Learned estimates of DFT results for real and hypothetical materials:

When Zr3Ti2Nb3Al4V6 (P4mm) is calculated with ML-DFT-r2SCAN, the volume dependence of the magnetic moment, ∂ln m/∂ln V is 3.05.
When MoO48V15W16 (P-1) is calculated with ML-r²SCAN+U, the highest magnetic moment on any atom is 2.02 μ_B.